Estimated by a model fitted to DFT

I41/amd tin(100)/P63/mmc cadmium(0001) interface | ML-r2SCAN+rVV10 | ideal work of separation: 0.9 J m⁻²
Fd-3m bismuth ruthenate (111)/P63/mmc SrIn2P2(0001) interface | ML-r2SCAN+rVV10 (remark: this method failed a lab check: work of separation) | ideal work of separation: 2 J m⁻²
yttrium(0001) deposited on B-terminated tantalum diboride (0001) (aluminium diboride structure) | ML-r2SCAN+rVV10 (remark: this method has passed no lab check, and failed one on pairs that react) | ideal work of separation: 4.3 J m⁻²
Pnma PtSi(101) on Cmce Ga(001) | ML-r2SCAN+rVV10 | ideal work of separation: 2.1 J m⁻²